formula	space group	system	functional	remark	result
Ag(001) on Ca-ended CaZrO3(010) (orthorhombic perovskite structure)	-	-	ML-r2SCAN+rVV10 with HSE06 band edges	-	electron barrier 2.39 eV
amorphous Ta-Nb-La-O (cation ratio Ta:Nb:La = 60:22:18)	-	-	ML-r2SCAN+rVV10	a learned potential made the glass	density 6.71 g/cm³
Al3Sc(111) on ZrO2(100) (polar orthorhombic hafnia structure)	-	-	ML-r2SCAN+rVV10	this method failed a lab check	work of separation 1.48 J/m²
Rb3CuSiRuF13	P-31c, No. 163	-	ML-r²SCAN	-	hole mass 31.7 m_e
amorphous arsenic-antimony-selenium (14 at.% As, 37 at.% Sb and 49 at.% Se)	-	-	ML-r²SCAN	a learned potential made the glass	static dielectric constant 25.8
a-Al2O3 with a crystalline Sr3CrN4 metal gate	-	-	ML-r²SCAN	a learned potential made the glass; this method failed a lab check	effective work function 3.55 eV
La4Sb3Te(101)	I4/mmm, No. 139	-	ML-r2SCAN+rVV10	-	surface energy 0.96 J/m2
Fm-3m MgS(100) on F-43m GaP(100)	-	-	ML-r2SCAN+rVV10 with HSE06 band edges	-	valence offset (film less substrate) -1.64 eV
Li6MgO4(010)	Cmcm, No. 63	from the bulk band edges	ML-HSE	-	ionization energy 5.52 eV
C13H19ClO3	P2_1, No. 4	-	ML-r2SCAN+rVV10	-	mean electron effective mass 8.3 m_e
MnBi(10-10)/MnPS3(001) interface	-	-	ML-r2SCAN+rVV10 with HSE06 band edges	this method failed a lab check	electron barrier 0.76 eV
Ag2Au6Sb	C2/m, No. 12	-	ML-r2SCAN, quasi-harmonic to first order	-	mean linear thermal expansion at 300 K by r2SCAN 20.4 10⁻⁶/K